Output of a DFT surrogate for materials that may not exist (not simulated directly)

ML-r2SCAN+rVV10 predicts that amorphous indium tin gallium zinc oxide (Sn/(In+Sn+Ga+Zn) = 0.26, Ga/(In+Sn+Ga+Zn) = 0.11, Zn/(In+Sn+Ga+Zn) = 0.07) (remark: a learned potential made the glass) has an energy of formation of -1.78 eV per atom.
ML-r2SCAN+rVV10 predicts that amorphous tantalum barium bismuth oxide (Ta0.79Ba0.16Bi0.05O2.21) (remark: a learned potential made the glass) has a density of 7.39 g/cm3.
ML-PBEsol gives the (001) surface of YCu2Al5 [Immm] a work function of 3.84 eV.
ML-r2SCAN predicts that tetragonal BaFeNiP2 [I-4m2, #119] has an estimated E_g of 0.00 eV.
ML-r2SCAN+rVV10 gives Mo (110)/Y-terminated YB2 (11−21) (aluminium diboride structure) (remark: this method failed a lab check) a work of separation of 3.08 J/m².
ML-r2SCAN predicts that monoclinic La2MnZrS6 [P2_1/c, #14] has a modulus of elasticity in shear of 33.3 GPa.
ML-r2SCAN+rVV10 with HSE06 band edges gives ZrSe2 monolayer on a Ti2CCl2 electrode (remark: this method failed a lab check) an E_c − E_F at the interface of 0.23 eV.
ML-r2SCAN+U predicts that the (010) surface of Cs2LaGd3Nb2V4O22 [Cc] has an ionization energy of 6.12 eV.
ML-RPBE predicts that the (11-20) surface of rhombohedral Y2VMo2 [R-3m, #166] has a hydrogen adsorption energy calculated with the RPBE functional of -0.88 eV.
ML-r2SCAN+D4 gives orthorhombic TeN2 [Pbca, #61] a modulus of elasticity in shear of 15.1 GPa.
ML-HSE06 + spin-orbit coupling gives In0.3125Al0.6875As/Zn0.375Mg0.625Se on GaAs(001) (remark: this method failed a lab check) a barrier height for electrons going from In0.3125Al0.6875As to Zn0.375Mg0.625Se of -0.10 eV.
ML-RPBE predicts that the (11-21) surface of hexagonal NdNiF [P-62m, #189] has a hydrogen adsorption energy calculated with the RPBE functional of -0.54 eV.
ML-r2SCAN predicts that tetragonal BaSbS2F [P4/nmm, #129] has an electron effective mass of 0.158 m_0.
ML-r2SCAN gives Ni-Al-Zr metallic glass (13 at.% Al and 8 at.% Zr, balance Ni) (remark: a learned potential made the glass) a density of 8.03 g/cm3.
an ML model of a dielectric-dependent hybrid + spin-orbit coupling predicts that K0.5Na0.5NbO3/NaSbO3 on SrGeO3(001) (remark: this method failed a lab check) has a barrier height for holes going from K0.5Na0.5NbO3 to NaSbO3 of 0.99 eV.
ML-r2SCAN+rVV10 predicts that amorphous silicon boron aluminum lanthanum oxide (B/(Si+B+Al+La) = 0.25, Al/(Si+B+Al+La) = 0.13, La/(Si+B+Al+La) = 0.08) (remark: a learned potential made the glass) has a Young's modulus (Y) of 56 GPa.